ordered Cd$_{0.5}$Zn$_{0.5}$Te (No. 8), interstitial Cd, in the growth environment that most promotes this defect by ML-r2SCAN+rVV10 with HSE06 band edges (remark: further charges may be stable) → formation energy with the Fermi level at midgap 1.73 eV
TiMoC$_{4}$ (No. 9) by ML-r2SCAN+U → predicted band-gap energy 0.00 eV
junction between BaHf$_{0.25}$Sn$_{0.75}$O$_{3}$ and Ba$_{0.5}$Sr$_{0.5}$TiO$_{3}$, pseudomorphic on BaHf$_{0.25}$Sn$_{0.75}$O$_{3}$(001) by an ML model of a dielectric-dependent hybrid with spin–orbit coupling (remark: this method failed a lab check) → ΔE$_{v}$ (BaHf$_{0.25}$Sn$_{0.75}$O$_{3}$ relative to Ba$_{0.5}$Sr$_{0.5}$TiO$_{3}$) -0.86 eV
SrInScO4 (I4mm) by ML-HSE → optical permittivity ε$_{opt}$ 3.86
junction between Si and Si$_{0.6875}$Ge$_{0.21875}$Sn$_{0.09375}$, pseudomorphic on Si$_{0.4375}$Ge$_{0.5625}$(001) by ML-HSE06 with spin–orbit coupling (remark: this method failed a lab check) → ΔE$_{v}$ (Si relative to Si$_{0.6875}$Ge$_{0.21875}$Sn$_{0.09375}$) -0.28 eV
Sr5Si3 on AlP(001) by ML-r2SCAN with HSE06 band edges (remark: this method failed a lab check) → Φ$_{Bn}$ 0.61 eV
Cr$_{3}$(PO$_{4}$)$_{2}$ (chromium(II) phosphate) (No. 81), (100) surface plane by ML-r2SCAN+U → E$_{surf}$ 0.76 J/m2
Sn (tin) (No. 141), isolated Zn solute atom by ML-r²SCAN → heat of solution with respect to the pure elemental solute 0.35 eV
Sn$_{12}$Ru$_{4}$La(310) slab (No. 204) by ML-r²SCAN → E$_{surf}$ 1.05 J/m2
PrAlO$_{3}$ (11-20) [R-3c]/BaTiO$_{3}$ (11-20) [R3m] by ML-r2SCAN+rVV10 (remark: this method failed a lab check) → ideal work of separation 3.14 J/m2
Ba2SmB2O6Cl (P21/m) by ML-HSE → optical permittivity ε$_{opt}$ 3.03
B$_{25}$Ge$_{45}$Sb$_{30}$ glass by ML-r2SCAN+rVV10 (remark: a learned potential made the glass) → Young's modulus 69 GPa
Pt$_{2}$TiMg (No. 225) by ML-r2SCAN+rVV10 → bulk elastic modulus 176 GPa
junction between KNbO$_{3}$ and LaGa$_{0.5}$Sc$_{0.5}$O$_{3}$, pseudomorphic on Ba$_{0.5}$Pb$_{0.5}$Zr$_{0.5}$Ge$_{0.5}$O$_{3}$(001) by an ML model of a dielectric-dependent hybrid with spin–orbit coupling (remark: this method failed a lab check) → ΔE$_{c}$ (LaGa$_{0.5}$Sc$_{0.5}$O$_{3}$ relative to KNbO$_{3}$) 3.43 eV
PmP$_{2}$O$_{6}$Br (No. 57), Zn on the Pm site by ML-HSE (remark: further charges may be stable; 4f levels left out) → trap level E$_{t}$ − E$_{v}$ (0/1-) 0.83 eV
As$_{32}$S$_{31}$Se$_{37}$ glass by ML-r2SCAN+rVV10 (remark: a learned potential made the glass) → Young's modulus 13.5 GPa
4H-SiC/Tm$_{0.8}$Ti$_{0.2}$O$_{1.6}$ interface by ML-r2SCAN with hybrid band edges (remark: a learned potential made the glass; this method failed a lab check; 4f levels left out) → ΔE$_{c}$ (Tm$_{0.8}$Ti$_{0.2}$O$_{1.6}$ relative to 4H-SiC) 0.13 eV
Ge$_{6}$Se$_{65}$Te$_{29}$ glass by ML-r2SCAN+D3 (remark: a learned potential made the glass) → formation energy per atom 0.03 eV per atom
AlHf$_{2}$C (No. 194) by ML-DFT-LDA → bulk elastic modulus 151 GPa
Al$_{4}$In$_{2}$AsP$_{5}$ (No. 8) by ML-HSE → predicted band-gap energy 2.28 eV
Hf$_{3}$La$_{2}$N$_{6}$(131) slab (No. 12) by ML-r²SCAN → IP 3.40 eV
HgSnCdMgS$_{4}$ (No. 31), at T = 300 K by ML-r2SCAN+rVV10 → monoisotopic lattice thermal conductivity 1.02 W/(m K)
TiFe$_{3}$Na$_{3}$O$_{8}$(210) slab (No. 10), from the bulk band edges by ML-HSE → IP 5.72 eV
Ca2Al7Mo10As7O50 (P-31c) by ML-r2SCAN, quasi-harmonic to first order → average linear CTE at 300 K (r2SCAN) 5.0 ppm/°C
Rb2BeF4 (Pnma), (100) surface, from the bulk band edges by ML-r²SCAN → IP 7.23 eV
junction between ZnCdSe (Zn fraction 0.625) and In$_{0.9375}$Al$_{0.0625}$As$_{0.75}$P$_{0.25}$, pseudomorphic on GaAs(110) by ML-HSE06 with spin–orbit coupling (remark: this method failed a lab check) → ΔE$_{v}$ (Zn$_{0.625}$Cd$_{0.375}$Se relative to In$_{0.9375}$Al$_{0.0625}$As$_{0.75}$P$_{0.25}$) -0.95 eV
Y$_{4}$RaSi$_{5}$O$_{17}$ (No. 11), antisite Y on the Ra sublattice by ML-r2SCAN with HSE06 band edges (remark: further charges may be stable) → trap level E$_{t}$ − E$_{v}$ (1+/0) 5.73 eV
Th4Ag2GeSe6S3 (P-6c2), Ag migration by the vacancy mechanism, path: the easiest by ML-r2SCAN on a learned potential's paths → migration barrier 0.49 eV
ZrW$_{2}$ (111) [Fd-3m] contact on TeO$_{2}$ (100) [P4$_{1}$2$_{1}$2] by ML-r2SCAN+rVV10 with HSE06 band edges (remark: this method failed a lab check) → Φ$_{Bn}$ 1.66 eV
Ca$_{2}$SrO$_{3}$ (No. 164), Li on the Ca site by ML-r2SCAN with HSE06 band edges (remark: further charges may be stable) → trap level E$_{t}$ − E$_{v}$ (0/1-) 0.99 eV
P42/nmc HfO2(100) on Pmc21 ScAlN2(110) [wurtzite (10-10)] by ML-r2SCAN+rVV10 with HSE06 band edges → ΔE$_{v}$ (HfO$_{2}$ relative to ScAlN$_{2}$) -1.61 eV
Te$_{0.4}$Se$_{0.6}$ glass by ML-r2SCAN+D3 (remark: a learned potential made the glass) → formation energy per atom 0.09 eV per atom